1. Sr4Nb2O9 (space group P-3c1): ML-r2SCAN meta-GGA shear modulus μ 37.8 GPa
2. Ce9Nd6Hf5N10 (space group P2/m): ML-r2SCAN+rVV10 bulk modulus B_0 86 GPa
3. CoRh2Ir (space group I4/mmm), Rh and Co on each other's sites, charge: 0: ML-r2SCAN meta-GGA formation energy of a close antisite pair 0.10 eV
4. film of rock-salt NbN (100) on AlSb (110): ML-r2SCAN+rVV10 with HSE06 band edges (remark: this method failed a lab check) n-type SBH 1.15 eV
5. TeSe5 (space group C2), F on Se's site, in the growth that favours it most: ML-r2SCAN+rVV10 with HSE06 band edges (remark: further charges may be stable) defect formation enthalpy with the Fermi energy at midgap 1.25 eV
6. PbSn0.75Ti0.25O3/LaYO3 grown on PrScO3(001): an ML model of a dielectric-dependent hybrid + spin-orbit coupling (remark: this method failed a lab check) VBO (PbSn0.75Ti0.25O3 relative to LaYO3) 0.62 eV
7. Nb3InNi3Sn2 (space group C2221), (150)-oriented surface, from the bulk band edges: ML-r2SCAN meta-GGA ionization potential (IP) 4.57 eV
8. Ti(Cr) alloy at 400 K: ML-r2SCAN meta-GGA ΔG_seg (bulk → GB) -0.18 eV
9. Nb2AgC (space group R-3m): ML-r2SCAN meta-GGA estimated band gap 0.00 eV
10. Hg2SiO4 (space group Fd-3m): ML-r2SCAN, quasi-harmonic to first order average linear CTE at 300 K (r2SCAN) 8.7 ppm/°C
11. amorphous HfO2 with a ScLu metal gate: ML-r2SCAN meta-GGA (remark: a learned potential made the glass; this method failed a lab check) EWF 3.35 eV
12. AgNbO3/CaGeO3 grown on K0.5Ag0.5TaO3(001): an ML model of a dielectric-dependent hybrid + spin-orbit coupling (remark: this method failed a lab check) CBO (CaGeO3 relative to AgNbO3) 0.41 eV
13. Ca5Si2N6 (space group C2/m), N vacancy: ML-HSE06 hybrid DFT (remark: further charges may be stable) trap level E_t − E_v (+1/0) 2.91 eV
14. K2Ti3ZnPbO10 (space group R-3m): ML-r2SCAN meta-GGA estimated band gap 2.29 eV
15. Tl4PtC2I2 (space group Imm2): ML-r2SCAN+rVV10 estimated band gap 0.71 eV
16. Bi6ZnO4(PO4)4 (space group Cm): ML-HSE06 hybrid DFT estimated band gap 4.75 eV
17. Cr4Si4Sn2O17 (space group Pc): ML-HSE06 hybrid DFT estimated band gap 3.04 eV
18. CoAlF6 (space group P-1), (010) surface: ML-r2SCAN meta-GGA E_surf 0.62 J m⁻²
19. elemental silicon (space group C2/m), (20-1)-oriented surface, from the bulk band edges: ML-r2SCAN meta-GGA ionization potential (IP) 4.99 eV
20. Ba0.5Sr0.5HfO3/SrSnO3 grown on KTaO3(001): an ML model of a dielectric-dependent hybrid + spin-orbit coupling (remark: this method failed a lab check) VBO (Ba0.5Sr0.5HfO3 relative to SrSnO3) 0.29 eV
21. Na2CdSiO4 (space group I-4), substitutional Dy impurity at the Na site: ML-r2SCAN with HSE06 band edges (remark: further charges may be stable; 4f levels left out) trap level E_t − E_v (+1/0) 3.99 eV
22. non-crystalline germanium-antimony-tellurium-selenium (5 at.% Ge, 10 at.% Sb, 81 at.% Te and 4 at.% Se): ML-r2SCAN+rVV10 (remark: a learned potential made the glass) dens. 5.70 g cm⁻³
23. film of Hf (0001) on Si2CN4 (100): ML-r2SCAN+rVV10 with HSE06 band edges (remark: this method failed a lab check) n-type SBH 2.69 eV
24. non-crystalline Si20.7Ta8.4Al4.3O61.9N4.7: ML-r2SCAN meta-GGA (remark: a learned potential made the glass) formation energy per atom -2.77 eV per atom
25. In0.8125Ga0.1875As/InAs0.4375P0.5625 on InP(001): ML-HSE06 + spin-orbit coupling (remark: this method failed a lab check) CBO (InAs0.4375P0.5625 relative to In0.8125Ga0.1875As) 0.23 eV
26. β-Ga2O3 (100) with a Zr2Pd overlayer: ML-r2SCAN meta-GGA γ_int -3.59 J m⁻²
27. La2Ni2Cd (space group P4/mbm), (001)-oriented surface: ML-r2SCAN meta-GGA E_surf 0.98 J m⁻²
28. NiAs on SiGe(110): ML-r2SCAN with HSE06 band edges (remark: this method failed a lab check) n-type SBH 0.69 eV
29. Ca3InTe4 (space group Pm-3m), (210)-oriented surface: ML-r2SCAN meta-GGA E_vac − E_F 3.88 eV
30. Ba3Ge4Te (space group R3c): ML-HSE06 hybrid DFT estimated band gap 1.52 eV
31. Hf6Ga2Ni9Ge2Pt (space group P4/mmm): ML-r2SCAN meta-GGA plasma energy 3.30 eV
32. Mg2Ru5Pd4 (space group Pbam), (210)-oriented surface: ML-r2SCAN meta-GGA E_surf 1.78 J m⁻²